None of the values below was calculated or measured; each is a machine-learned estimate of what the named method would yield. Some random noise has been added.

Estimated defect-pair binding energy (all species neutral, positive for attraction) for the H_i defect with an extra Li atom between lattice sites as its nearest neighbour in germanium (ML-HSE06): about 0.8 eV.
According to ML-HSE06, the total complex binding energy (summed formation energies of the neutral constituents minus that of the neutral cluster) for the As3BeV cluster in Ge equals 5.21 eV.
Checked the ML-HSE06 pair stabilization energy (energy saved by combining two neutral defects into a neutral complex) for Fe on the Ge sublattice and Zr substituting for Si in adjacent positions in the SiGe, ordered as zinc blende (the real alloy is random) lattice and got about 1.9 eV.
In the ML-HSE06 description of Pd occupying one Ge site immediately neighbouring the Ni_i defect in SiGe, ordered as zinc blende (the real alloy is random), the pair dissociation energy (energy needed to split the neutral pair into isolated neutral defects) is 1.65 eV.
Q: What is the ML-HSE06 neutral-pair binding energy (positive when the pair is more stable than its separate neutral parts) for Ru at a site normally held by Si and a single Ca atom replacing Si on neighbouring sites in SiGe? A: 0.9 eV.
[ML-HSE06] The pair stabilization energy (energy saved by combining two neutral defects into a neutral complex) for the 1NN complex of substitutional Sb on the Ge site with Sc at an interstitial site in SiGe is 0.4 eV.
Entry for the nearest-neighbour configuration of one Y atom in place of a host Si atom and La on the Ge sublattice in SiGe, ordered as zinc blende (the real alloy is random): ML-HSE06 neutral complex binding energy = about 2.4 eV.
